- CaHfIn2O6 (R3, no. 146): ML-r²SCAN hole effective mass 5.3 m_e
- AsGaOZn (R3m, no. 160): ML-r2SCAN+rVV10 hole effective mass 0.44 m_e
- C18H18N4Zr4 (P2_12_12_1, no. 19): ML-r2SCAN+rVV10 hole effective mass 6.9 m_e
- BiCu2O6Sr (C2/m, no. 12): ML-r²SCAN hole effective mass 5.9 m_e
- NaLuF4 (sodium lutetium fluoride) (P3, no. 143): ML-r²SCAN hole effective mass 12.6 m_e
- Cs2SnBrCl3 (I4mm): ML-r2SCAN+rVV10 hole effective mass 0.204 m_e
- Cr5RbS8 (C2/m, no. 12): ML-r²SCAN hole effective mass 2.28 m_e
- CaGeS2 (P2_1/m, no. 11): ML-r2SCAN+rVV10 hole effective mass 0.37 m_e
- Rb2Te2 (C2, no. 5): ML-r2SCAN+rVV10 hole effective mass 1.55 m_e
- RaPdCl5 (Immm): ML-r2SCAN+rVV10 hole effective mass 0.170 m_e
- NaO2RbTl2 (Cm, no. 8): ML-r²SCAN hole effective mass 1.70 m_e
- Cs2LiBiBr6 (Fm-3m): ML-r2SCAN+rVV10 hole effective mass 1.50 m_e
- Ni2O12P3V (P-1, no. 2): ML-r2SCAN+U hole effective mass 7.8 m_e
- BeK2O8S2 (P2_1/c, no. 14): ML-r²SCAN hole effective mass 20.6 m_e
- BrO4PbTc (C2/m, no. 12): ML-r²SCAN hole effective mass 1.56 m_e
- Ca3Zn3Sb4 (I-43d): ML-r²SCAN hole effective mass 0.39 m_e
- C3H8ClNO4 (P2_1/c, no. 14): ML-r2SCAN+rVV10 hole effective mass 11.1 m_e
- Sr3Y2H2O5 (Imm2): ML-r²SCAN hole effective mass 2.55 m_e
- LuMoO4 (P-1, no. 2): ML-r²SCAN hole effective mass 6.0 m_e
- Cs5NiO2Se (P4/mmm, no. 123): ML-r2SCAN+rVV10 hole effective mass 13.9 m_e
- Br4CsLiRb2 (Cmcm, no. 63): ML-r2SCAN+rVV10 hole effective mass 4.9 m_e
- La2S6Tl3Y (C2/m, no. 12): ML-r2SCAN+rVV10 hole effective mass 0.41 m_e
- AuCaLaSSe2 (Cmcm, no. 63): ML-r2SCAN+rVV10 hole effective mass 0.94 m_e
- Ba3Ca4O7 (Immm, no. 71): ML-r²SCAN hole effective mass 1.50 m_e